ZnAlF6 (R-3) / ML-HSE06 / predicted band-gap energy 0.00 eV
Ti(0001) on AlF3(10−10) (rhombohedral trifluoride structure) / ML-r2SCAN+rVV10 with HSE06 band edges / electron injection barrier 3.32 eV
Y2TeS2 (P-3m1) / ML-r2SCAN+rVV10 (remark: without LO-TO splitting) / highest Γ-point phonon frequency 299 cm^-1
orthorhombic AcSi (#63), paired Si-on-Ac and Ac-on-Si antisites, charge: 0 / ML-r2SCAN / total energy change on exchanging the positions of two nearby atoms 5.01 eV